# ML estimates for known or invented materials

With ML-r²SCAN+rVV10, we obtain for a Cs2ZrCl6(111)/Ge(110) stack (remark: this method failed a lab check) a work per unit area to separate the interface into two free surfaces of 0.18 J/m^2.
Calculations on 1L ZrS2 in contact with TiN(100) with ML-r²SCAN+rVV10 yield an energy per unit area to separate the interface into unrelaxed slabs of 1.13 J/m^2.
Calculations on the interface of BaZr0.25Ti0.75O3 with KNbO3 on PbZr0.25Sn0.75O3(001) with an ML model of a dielectric-dependent hybrid + spin-orbit coupling (remark: this method failed a lab check) yield a VBO (BaZr0.25Ti0.75O3 − KNbO3) of -0.16 eV.
With ML-r²SCAN with HSE06's shift, we obtain for 29.9Nb2O5-36.4GeO2-33.8ZrO2 glass (mol%) (remark: a learned potential made the glass; this method failed a lab check) an estimated Tauc-plot optical bandgap of 4.44 eV.
Calculations on a (010) slab of Tl2S2 [#55] (from the bulk band edges) with ML-hybrid DFT (HSE06) yield a valence band maximum below the vacuum level of 5.39 eV.
Calculations on a (010) slab of Ti3C2 [#70] with ML-DFT (r2SCAN) yield an E_vac − E_F of 3.72 eV.
Calculations on a tantalum self-interstitial in YTaO4 (yttrium tantalate) [#15] (growth conditions most conducive to defect formation) with ML-r²SCAN with HSE06 band edges (remark: further charges may be stable) yield a formation energy with the Fermi level at midgap of 1.50 eV.
Calculations on a LiBr(100)/Ga2S3(010) stack with ML-r²SCAN+rVV10 with HSE06 band edges yield a VBO (LiBr − Ga2S3) of -1.28 eV.